Estimated by a model fitted to DFT

1. wurtzite AlN [P63mc], interstitial Ni next to interstitial vanadium (V, which isn't a vacancy): ML-estimated HSE binding energy (positive if they attract) (Ni_i(0) + vanadium_i(+2) → Ni_i–vanadium_i(+2)) 0.58 eV
2. baddeleyite-type HfO2, Be atom at an interstitial site beside Ta replacing a Hf atom: ML-HSE06 binding energy for all-neutral constituents 0.41 eV
3. β-Si3N4, As substituting for N next to P replacing a Si atom: estimated HSE06 binding energy of the +2 complex -0.21 eV
4. 4H-SiC, interstitial Na next to interstitial Ni: ML-estimated HSE06 neutral binding energy 1 eV
5. bixbyite In2O3 [Ia-3], nearest-neighbor pair of a F atom at an interstitial site and a Na_In substitution: ML-HSE06 pair binding energy at total charge -2 0.66 eV
6. zinc-blende GaP [F-43m], In on the Ga sublattice in the first coordination shell of the F-on-P substitution: ML-HSE06 pair binding energy (F_P(0) + In_Ga(0) → F_P–In_Ga(0)) 0.69 eV
7. monoclinic ZrO2, substitutional S on the O site next to interstitial C: ML-HSE06 equilibrium binding energy at the host's own trapped hole's level -3.87 eV
8. wurtzite GaN [P63mc], Mn at a site normally held by Ga paired with the Na-on-Ga substitution at nearest-neighbour distance: ML-HSE06 binding energy (positive if they attract) (Fermi level at mid-gap) 0.62 eV
9. hexagonal La2O3 [P-3m1], first-neighbour pair formed by a single Cr interstitial and Si occupying one La site: estimated HSE06 binding energy (positive if they attract) (Si_La(+1) + Cr_i(0) → Si_La–Cr_i(+1)) 1.03 eV
10. β-Ga2O3, interstitial O atom and Ba at a site normally held by Ga side by side: ML-estimated HSE06 binding energy (positive if they attract) (Fermi level at the conduction band's bottom) 0.2 eV
11. tungstenite (WS2) [P63/mmc], K_W-Mn_i pair: ML-HSE06 complex binding energy for total charge -2 1.96 eV
12. alpha-Al2O3 [R-3c], Nb at an Al site next to an extra, interstitial Cr atom: surrogate HSE06 reaction energy gain for Nb_Al(+2) + Cr_i(+1) → Nb_Al–Cr_i(+3) -0.49 eV